TaHfLaO6 [P-31c, no. 163] was studied in ML-r2SCAN+U and HSE06, where its highest polar LO phonon frequency equals 724 cm⁻¹. TiZnO4 [C2/m, no. 12] was studied in ML-r2SCAN+U and HSE06, where its highest polar LO phonon frequency equals 1064 cm⁻¹.